Estimates for ideal, clean interfaces

Compound & Functional & Remark & W$_{sep}$ [J m-2] \\
\hline
orthorhombic VB (111) grown on tetragonal Ba$_{2}$ZrO$_{4}$ (001) & ML-predicted r2SCAN+rVV10 & this method failed a lab check: work of separation & 1.17 \\
Fm-3m ScSb(100) on Fd-3m ZrMo2(100) & ML-predicted r2SCAN+rVV10 & - & 2.34 \\
P21/m Nb2Se3(10-1) on P-6m2 WC(11-20) & ML-predicted r2SCAN+rVV10 & - & 1.75 \\
Pm-3m PrCd(100) on P213 PtAl(100) & ML-predicted r2SCAN+rVV10 & - & 2.71 \\